These calculated values have been blurred a little, so none is exact.

The approximate r²SCAN+rVV10 with HSE06 band edges number for the electron barrier from the lower sheet into the upper of the GaSe/W0.75Mo0.25S2 vdW heterojunction is about 0.50 eV.
We report the approximate r²SCAN+rVV10 with HSE06 band edges electron barrier from the lower sheet into the upper for the PbI2/MgAl2Se4 vdW heterojunction as about -1.14 eV.
What does approximate r²SCAN+rVV10 with HSE06 band edges give for the electron barrier from the lower sheet into the upper of the MoTe2/antimonene vdW heterojunction? -0.1 eV.
For WSSe on HfS2, the electron barrier from the lower sheet into the upper at the approximate r²SCAN+rVV10 with HSE06 band edges level of theory is about 1.33 eV.
In the approximate r²SCAN+rVV10 with HSE06 band edges description of PbBi2Te4 on PtSTe (remark: unreliable, as it has next to no gap), the electron barrier from the lower sheet into the upper is about -1.4 eV.
In this work, the electron barrier from the lower sheet into the upper for the PbO/HfNBr vdW heterojunction at the approximate r²SCAN+rVV10 with HSE06 band edges level is about 2.12 eV.
We report the approximate r²SCAN+rVV10 with HSE06 band edges electron barrier from the lower sheet into the upper for the MgAl2Se4/WSi2N4 vdW heterojunction as about -0.21 eV.
